At the ML-r2SCAN meta-GGA level, La8In2Si (C2/m, No. 12) shows a total DOS at the Fermi energy of 0.94 per eV per atom.

According to ML-r2SCAN+U, CuTiW(PaO4)3 (R3c, No. 161) has a minimal lattice thermal conductivity (k_min) of 1.08 W/(m·K).

At the ML-r2SCAN shifted to the HSE06 gap level, Y2O2S (Cmc21) shows a c-axis refractive index at 589 nm of 2.18.

At the ML-r2SCAN meta-GGA level, Mg3Zn4Co2 (P-62m, No. 189) shows a reflectance trough wavelength of 536 nm.